Machine-learning estimates, not calculations

B1 magnesium oxide, B at the Mg position paired with Mn at the Mg position by ML-predicted HSE06 (remark: shallow levels aren't counted) => transition level below conduction band (+4/+3) 6.35 eV